Neural-network predictions for real and hypothetical materials (not calculations):

Formula & Symmetry & Functional & Vibrational free energy at 600 K [meV atom⁻¹] \\
\hline
rhombohedral Ba2Zn2CdNiPt9O24 & R-3m & ML-r²SCAN+U & -45 \\
monoclinic Ba4Lu2SbAsS12 & C2/c & ML-r2SCAN & -167 \\
monoclinic ScCuSbO4 & P2_1/c & ML-r2SCAN & -59 \\
rhombohedral cobalt gallium fluoride (CoGaF6) & R-3 & ML-r²SCAN+U & -58 \\
triclinic bismuth ruthenium oxide (BiRuO3) & P-1 & ML-r2SCAN & -73 \\
Sr6SnO8 & Fm-3m & ML-r2SCAN & -95 \\
tetragonal Sr4GeIrO & I4mm & ML-r²SCAN+rVV10 & -203 \\
hexagonal YNbIn2AgS7 & P6_322 & ML-r²SCAN+rVV10 & -151 \\
tetragonal Ga5Sb4P & I-4 & ML-r2SCAN & -169 \\
Mg3H14C6O4 & P42mc & ML-r2SCAN & 138 \\
monoclinic Hf10Al5Se18S2 & P2/m & ML-r2SCAN & -164 \\
monoclinic barium ruthenium oxide (Ba2Ru3O8) & C2/m & ML-r2SCAN & -65 \\
trigonal Ba7Ca2HgAu3 intermetallic & P-31m & ML-r2SCAN & -303 \\
orthorhombic silver telluride (Ag2Te) & Pnma & ML-r2SCAN & -276 \\
tetragonal calcium zinc antimonide (Ca2ZnSb2) & I-42d & ML-r²SCAN+rVV10 & -196 \\
cubic In2Te2O7 & Fd-3m & ML-r2SCAN & -82 \\
orthorhombic nickel molybdenum oxide (Ni3Mo2O9) & Pnma & ML-r2SCAN & -42 \\
Cu2AlGaTe4 & I-4 & ML-r²SCAN+rVV10 & -187 \\
Cu2NiO4 & Fdd2 & ML-r²SCAN+U & -36 \\
rhombohedral Hf5F4O & R-3m & ML-r2SCAN & -115 \\
tetragonal Be4AlSiN5 & I-42d & ML-r2SCAN & 66 \\
PrCo(CN)6 & P63/mmc & ML-r2SCAN & -12 \\
orthorhombic ruthenium germanide (RuGe) & Pnma & ML-r2SCAN & -140 \\
triclinic sodium cadmium silver oxide (NaCd2Ag3O4) & P-1 & ML-r2SCAN & -140 \\
monoclinic Bi2GeO5 & C2/c & ML-r2SCAN & -98 \\
rhombohedral calcium gallium oxide (Ca3Ga4O9) & R32 & ML-r2SCAN & -55 \\
orthorhombic yttrium niobium titanium oxide (YNbTi2O8) & Pbcn & ML-r2SCAN & -33 \\
rhombohedral La6TeO12 & R-3 & ML-r²SCAN+rVV10 & -78 \\
monoclinic magnesium cobalt fluoride (MgCoF4) & P2_1/c & ML-r²SCAN+U & -67 \\
triclinic cesium thallium silver oxide (CsTl2AgO4) & P-1 & ML-r2SCAN & -145 \\
tetragonal sodium yttrium titanium oxide (NaYTiO4) & P4/nmm & ML-r2SCAN & -60 \\
cubic K8I3Cl21 & P2_13 & ML-r²SCAN+rVV10 & -201 \\